Task: estimate the ML-r2SCAN meta-GGA result for Au₂Ni₃Al (space group Cmcm).
Answer: largest atomic moment 0.39 μB

Q: What does ML-r2SCAN+rVV10 give for a TbMg(110) [Pm3̄m]/ZnS(110) [F4̄3m] stack?
A: The shortest distance across is 2.59 Å.

Q: What does ML-r2SCAN meta-GGA give for MnAl₄Rh (space group I4/m)?
A: The lowest plasma frequency is 1.94 eV.

Q: What does ML-r2SCAN meta-GGA give for Cr₂OsIr (space group I4/mmm)?
A: The rms Fermi velocity is 4.00 ×10⁵ m/s.

Q: What does ML-r2SCAN meta-GGA give for Ni₄As (space group I4/m)?
A: The reflectance (633 nm) is 60.0 %.

Q: What does ML-r2SCAN meta-GGA give for Nb₂NiCu (space group P6₃mc)?
A: The interband ε2 (1.25 eV) is 40.6.

Task: estimate the ML-r2SCAN meta-GGA result for ZnCoSb₄Mo₂ (space group P4/mmm).
Answer: elastic constant (C11) 197 GPa

Q: What does ML-r2SCAN+rVV10 give for CaAu₂S₂ (space group I4₁/amd)?
A: The distance to the next valence band is 0.000 eV.

Q: What does ML-r2SCAN+rVV10 give for Mg₄MnSe₅ (space group Cm)?
A: The largest atomic moment is 4.4 μB.

Q: What does ML-r2SCAN meta-GGA give for Sc₅CuNi₅ (space group Cmcm)?
A: The largest atomic moment is 0.173 μB.

Task: estimate the ML-r2SCAN meta-GGA result for YMn₆In₂Ga₃ (space group I4/mmm).
Answer: unscreened plasma energy of free electrons 2.60 eV

Q: What does ML-r2SCAN meta-GGA give for ordered Ta₀.₅Nb₀.₅TiRh₂ (space group P4/mmm)?
A: The Poisson ratio is 0.357.

Task: estimate the ML-r2SCAN meta-GGA result for InPd₂F₁₁ (space group I4/mcm).
Answer: elastic constant (C13) 56 GPa

Q: What does ML-r2SCAN meta-GGA give for BaPd3P3 (space group Pm-3n)?
A: The interband ε2 (1.5 eV) is 19.6.

Q: What does ML-r2SCAN meta-GGA give for HfRh₃P₂ (space group C2/m)?
A: The density is 10.6 g/cm³.

Q: What does ML-r2SCAN+U give for Ra₆Eu₃Y₃Cr₄Mo₈O₃₆ (space group P2₁)?
A: The electron density of states mass is 6.6 m_e.

Q: What does ML-r2SCAN meta-GGA give for VNbRh₂ (space group P4/mmm)?
A: The interband ε2 (1 eV) is 42.2.

Q: What does ML-r2SCAN meta-GGA give for La₂Rh₄BP₃ (space group P4̄m2)?
A: The interband ε2 (5 eV) is 9.0.

Task: estimate the ML-r2SCAN+rVV10 result for Sn₁₆H₁₂TiN₆S₂ (space group C2/c).
Answer: density 4.85 g/cm³

Task: estimate the ML-r2SCAN meta-GGA result for Nb₄V₂Si₅ (space group Ibam).
Answer: hydrostatic bulk modulus 199 GPa

Q: What does ML-r2SCAN meta-GGA give for Cu32GeAs3Se12 (space group R3m)?
A: The resistivity times mean free path is 43.3 ×10⁻¹⁶ Ω m².

Task: estimate the ML-r2SCAN meta-GGA result for As2LiScSe5 (space group Cmc21).
Answer: r2SCAN gap without the coupling 0.96 eV

Q: What does ML-r2SCAN meta-GGA give for Fe₃Ni₂ (space group R3̄m)?
A: The resistivity times mean free path along best axis is 6.53 ×10⁻¹⁶ Ω m².

Q: What does ML-r2SCAN+rVV10 give for Zr₈Ta₄Cr₂C₁₂O (space group P1)?
A: The magnetic moment is 0.000 μB/atom.

Q: What does ML-PBEsol+U give for YWSbO6 (space group P312)?
A: The largest longitudinal g is 42 mV m/N.

Q: What does ML-r2SCAN with HSE06 band edges give for S on Ga's site in Ga2S3 (space group Cc) (in the growth that favours it most) (remark: further charges may be stable)?
A: The formation energy with Fermi level at valence band top (charge +1) is 1.18 eV.

Q: What does ML-r2SCAN meta-GGA give for K₂Mg₃H₈ (space group Cmmm)?
A: The electron mass (along c) is 0.51 m_e.

Task: estimate the ML-r2SCAN+rVV10 result for GeTePbS (space group Fddd).
Answer: electron mass (along c) 0.254 m_e

Q: What does ML-r2SCAN meta-GGA give for Nd₃MnInS₁₀ (space group Cc)?
A: The vibrational free energy (600 K) is -139 meV/atom.

Q: What does ML-r2SCAN meta-GGA give for TiPdSb (space group Immm)?
A: The vibrational free energy (298 K) is -31 meV/atom.

Task: estimate the ML-r2SCANh result for Ge16TeS31 (space group R3m).
Answer: volume 20.3 Å³/atom

Q: What does ML-r2SCAN+rVV10 give for CoAlCrBSe₆ (space group P3̄)?
A: The widest phonon gap is 238 cm-1.